Estimates, from a fitted model

# ML-estimated total thermal conductivity [W/(m K)]; ML-estimated Young modulus [gigapascals]; ML-estimated Debye temperature [kelvin]; ML-estimated Vickers hardness [HV]; ML-estimated linear thermal expansion coefficient [10⁻⁶/K]
niobium nickel selenide Nb2NiSe6 is 3.92, 60, 210, 284, 13.4
sodium titanium oxide Na0.06Ti0.94O2 is 4.55, 190, 620, 808, 7.5
thallium rhodium oxide TlRh2O2 is 9.9, 100, 240, 433, 12.9
strontium calcium antimonide SrCa2Sb2 (space group P-3m1, no. 164) is 2.97, 47, 220, 209, 15.9
rubidium lead selenide Rb2PbSe2 (space group Cmc21, no. 36) is 0.57, 21, 130, 67, 26.5
Cs9FeSb6I20Cl9 is 0.271, 17, 120, 60, 33.6
SrCS0.04O2.96 is 1.21, 73, 410, 267, 23.6
potassium sodium niobium oxide K0.07Na0.93NbO3 is 2.70, 140, 500, 556, 11.3
europium sodium arsenide EuNaAs is 1.99, 59, 240, 239, 21.6
TeCl is 1.14, 20, 150, 72, 31.3
Te3P2SeO12 is 1.65, 68, 300, 479, 14.0
Sm2Ge2O7 is 2.56, 150, 440, 842, 6.7
aluminum praseodymium nitride Al0.77Pr0.23N is 5.5, 240, 630, 1575, 6.4
Te3SiGa is 1.06, 40, 180, 169, 13.6
DyCd4B3O10 is 2.18, 100, 370, 616, 7.7
intermetallic LiCoSn is 12.8, 90, 310, 376, 18.3